Surrogate-model predictions

Calculations on a Cu2SiS3 (010)/cubic CuI (110) junction with estimated r2SCAN+rVV10 yield an ideal work of separation (W_sep) of 0.22 J m⁻².
Calculations on a WSi2 (110)/Dy2O2Te (101) junction with estimated r2SCAN+rVV10 (remark: this method failed a lab check: work of separation) yield an ideal work of separation (W_sep) of 1.3 J m⁻².
Calculations on a ZrSi (010)/XeF3 (11-1) junction with estimated r2SCAN+rVV10 (remark: this method failed a lab check: work of separation) yield an ideal work of separation (W_sep) of 4.39 J m⁻².
With estimated r2SCAN+rVV10, we obtain for a CuS2 (100)/InP (100) junction (remark: this method failed a lab check: work of separation) an ideal work of separation (W_sep) of 1.65 J m⁻².